Compound & Symmetry & Method & Result \\
\hline
orthorhombic Mn₂Be₃ZnSe₆ & Amm2 & ML-r2SCAN, quasi-harmonic to first order & mean linear thermal expansion at 300 K by r2SCAN 7.3 10⁻⁶/K \\
Mn5B3 & I4/mcm & ML-r2SCAN & mean linear thermal expansion at 300 K 9.2 ppm/K \\
cubic Be₈TeSe₇ & F4̄3m & ML-r2SCAN & mean linear thermal expansion at 300 K 7.7 ppm/K \\
Zr7Sc5N3 & P21/c & ML-r2SCAN, quasi-harmonic to first order & mean linear thermal expansion at 300 K by r2SCAN 7.5 10⁻⁶/K \\
Y4As3 & P63/mmc & ML-r2SCAN, quasi-harmonic to first order & mean linear thermal expansion at 300 K by r2SCAN 11.1 10⁻⁶/K \\
hexagonal YIn₂Ga₃O₉ & P6₃cm & ML-r2SCAN, quasi-harmonic to first order & mean linear thermal expansion at 300 K by r2SCAN 5.9 10⁻⁶/K \\
triclinic FeMn₃ & P1̄ & ML-r2SCAN, quasi-harmonic to first order & mean linear thermal expansion at 300 K by r2SCAN 14.7 10⁻⁶/K \\
trigonal HfZr₂Co₃N₆ & P3m1 & ML-r2SCAN, quasi-harmonic to first order & mean linear thermal expansion at 300 K by r2SCAN 6.3 10⁻⁶/K \\
Y5Fe2Bi9O24 & Cm & ML-r2SCAN & mean linear thermal expansion at 300 K 6.6 ppm/K \\
rhombohedral AcY₃C₁₆N₂₀ & R3̄m & ML-r2SCAN, quasi-harmonic to first order & mean linear thermal expansion at 300 K by r2SCAN 5.2 10⁻⁶/K \\
monoclinic Hf₃VNb₂Te₂ & Pm & ML-r2SCAN, quasi-harmonic to first order & mean linear thermal expansion at 300 K by r2SCAN 8.8 10⁻⁶/K \\
TaTi5Sn3MoS5 & P-31m & ML-r2SCAN+rVV10, quasi-harmonic to first order & mean linear thermal expansion at 300 K by r2SCAN 11.1 10⁻⁶/K \\
LiZr4Tl4Ag3F24 & C2/c & ML-r2SCAN, quasi-harmonic to first order & mean linear thermal expansion at 300 K by r2SCAN 20.9 10⁻⁶/K \\
tetragonal Mn₂NiOs & P4/nmm & ML-r2SCAN, quasi-harmonic to first order & mean linear thermal expansion at 300 K by r2SCAN 10.3 10⁻⁶/K \\
orthorhombic dicalcium aluminate (Ca₂Al₂O₅) & Pbam & ML-r2SCAN, quasi-harmonic to first order & mean linear thermal expansion at 300 K by r2SCAN 9.9 10⁻⁶/K \\
orthorhombic BeB₂C₂ & Pbcn & ML-r2SCAN & mean linear thermal expansion at 300 K 3.6 ppm/K \\
monoclinic Ag₄₇InS₂₄ & P2/m & ML-r2SCAN, quasi-harmonic to first order & mean linear thermal expansion at 300 K by r2SCAN 15.8 10⁻⁶/K \\
cubic hafnium carbide (HfC) & Fm3̄m & ML-r2SCAN, quasi-harmonic to first order & mean linear thermal expansion at 300 K by r2SCAN 5.4 10⁻⁶/K \\
rhombohedral Ac₂Pr₂Mn₂CdCoO₁₂ & R3 & ML-r2SCAN+U & mean linear thermal expansion at 300 K 10.0 ppm/K \\
hexagonal LaCo₆As₄ & P6̄m2 & ML-r2SCAN, quasi-harmonic to first order & mean linear thermal expansion at 300 K by r2SCAN 13.1 10⁻⁶/K \\
orthorhombic NbPdB₂ & Pnma & ML-r2SCAN & mean linear thermal expansion at 300 K 7.1 ppm/K \\
orthorhombic Zr₃CoB₇ & Cmcm & ML-r2SCAN, quasi-harmonic to first order & mean linear thermal expansion at 300 K by r2SCAN 6.1 10⁻⁶/K \\
rhombohedral Y₂Mg₃Cu & R3̄m & ML-r2SCAN, quasi-harmonic to first order & mean linear thermal expansion at 300 K by r2SCAN 14.8 10⁻⁶/K \\
Mg4Bi3 & I-43d & ML-r2SCAN, quasi-harmonic to first order & mean linear thermal expansion at 300 K by r2SCAN 19.9 10⁻⁶/K \\
trigonal Tl₂SrCr₂O₈ & P3m1 & ML-r2SCAN, quasi-harmonic to first order & mean linear thermal expansion at 300 K by r2SCAN 18.8 10⁻⁶/K \\
orthorhombic UCoNi & Imma & ML-r2SCAN, quasi-harmonic to first order & mean linear thermal expansion at 300 K by r2SCAN 13.2 10⁻⁶/K \\
tetragonal ZrVB₃Pt₃ & P4̄m2 & ML-r2SCAN & mean linear thermal expansion at 300 K 7.5 ppm/K \\
VCo & P63/mmc & ML-r2SCAN & mean linear thermal expansion at 300 K 8.6 ppm/K \\
tetragonal Sc₆Mn₇Al₁₁Ga₃Mo₄ & P4mm & ML-r2SCAN, quasi-harmonic to first order & mean linear thermal expansion at 300 K by r2SCAN 11.3 10⁻⁶/K \\
Sr4Y4V3As3O19 & P4mm & ML-r2SCAN & mean linear thermal expansion at 300 K 8.7 ppm/K \\
orthorhombic TiTcO₄ & Cmmm & ML-r2SCAN & mean linear thermal expansion at 300 K 4.3 ppm/K \\
tetragonal MnCoGe & P4/nmm & ML-r2SCAN, quasi-harmonic to first order & mean linear thermal expansion at 300 K by r2SCAN 13.3 10⁻⁶/K \\